Estimates, from a fitted model

For each compound: ML-estimated Debye temperature θ_D [K]; ML-estimated formation enthalpy [eV/atom]; ML-estimated isotropic shear modulus [GPa]; ML-estimated mean atomic volume [Å³]
intermetallic PtCuSn2 = 230 -0.37 38.5 19.18
BaGe6Pt7Si12 = 310 -0.47 51 17.34
lead cobalt iodide Pb0.8Co0.2I2 = 110 -0.53 7.1 39.5
Ge2O = 300 -0.78 26.6 18.06
HgCr2Se0.16S3.84 = 240 -0.75 31.0 19.18
manganese iridium nickel silicide Mn2.15Ir3Ni2Si2 = 330 -0.53 91 13.03
yttrium nickel arsenide YNiAs3 = 320 -0.79 51 18.43
lanthanum iridium palladium germanide LaIr0.96Pd0.04Ge3 = 290 -0.74 51 19.68
niobium germanide Nb3.84Ge0.16 = 280 -0.07 38.8 17.88
lutetium nickel germanide LuNi3Ge2 = 330 -0.60 56 14.29
aluminum cobalt manganese boride AlCo0.24Mn1.76B2 = 650 -0.43 108 9.39
yttrium silicide Y13Si22 = 460 -0.71 55 19.12
P4/nmm DyNiPO = 330 -2.11 61 14.34
Cl3Fe4NbO13 = 340 -1.21 25.6 14.14
intermetallic Co3Mo0.9Pd0.1 = 480 -0.04 105 11.75
strontium barium bismuth oxide Sr0.15Ba0.85BiO3 = 340 -2.07 53 16.40
La2Re3B5 = 370 -0.47 102 13.96
PbBi4Te6.72Se0.28 = 160 -0.21 19.1 33.4
manganese molybdenum oxide MnMo6O8 = 410 -1.72 64 11.67
B2CuMg2Pd5 = 290 -0.45 50 13.06
strontium zinc palladium oxide Sr3ZnPdO6 = 410 -2.27 58 13.52
lanthanum zirconium platinum oxide La2Zr2PtO9 = 410 -3.17 64 13.38
dysprosium nickel carbide Dy2NiC4 = 440 -0.41 73 12.97
LaNNiO = 340 -1.79 56 13.71
hafnium carbide HfC2 = 510 -0.48 127 11.00
LiTe2 = 190 -0.53 15.5 27.0
Mn13Se = 400 -0.12 66 13.03
TaCrSi = 440 -0.49 126 14.02
intermetallic NiCs = 100 0.13 4.97 40.2
intermetallic HfAlPt2 = 230 -1.14 54 16.39
intermetallic V1.72Er1.28 = 220 0.02 27.8 20.4
H27N8Na2Ta3 = 310 -0.30 12.9 9.25